Surrogate-model predictions

ML-r²SCAN+rVV10 gives Os(0001) on ZrC(001) (remark: this method has passed no lab check, and failed one on pairs that react) a W_sep of 3.4 J m-2. ML-r²SCAN+rVV10 gives the cubic PdCu3(100)/NaCl-type PaAs(100) interface a W_sep of 2.9 J m-2. ML-r²SCAN+rVV10 gives the hexagonal Re(10-10)/Fe2P-type Pd2Si(10-10) interface a W_sep of 4.2 J m-2. ML-r²SCAN+rVV10 gives the cubic BP(110)/orthorhombic LaFeO3(100) interface a W_sep of 2 J m-2. ML-r²SCAN+rVV10 gives the β-Ta2N(10-10)/fcc Cu(111) interface a W_sep of 3.3 J m-2. ML-r²SCAN+rVV10 gives the bcc Cs(100)/orthorhombic MoP2(010) interface a W_sep of 1.3 J m-2. ML-r²SCAN+rVV10 predicts that Pnnm Pd2B(110) on P4/mcc TaTe4(100) has a W_sep of 1.2 J m-2. ML-r²SCAN+rVV10 predicts that the tetragonal Zr2Ni(101)/β-Zr2N2S(0001) interface (remark: this method failed a lab check: work of separation) has a W_sep of 2.9 J m-2. ML-r²SCAN+rVV10 gives the rhombohedral Ti5Al2C3(0001)/β-BaCu4S3(010) interface (remark: this method failed a lab check: work of separation) a W_sep of 2.8 J m-2. ML-r²SCAN+rVV10 gives the orthorhombic Ag3Sn(001)/tetragonal ScVO4(110) interface (remark: this method failed a lab check: work of separation) a W_sep of 0.5 J m-2. ML-r²SCAN+rVV10 predicts that the 3C-Ag(111)/hexagonal Mg(10-11) interface has a W_sep of 1.9 J m-2. ML-r²SCAN+rVV10 predicts that C2/c Cu6Sn5(001) on Pnma BaI2(101) (remark: this method failed a lab check: work of separation) has a W_sep of 0.5 J m-2.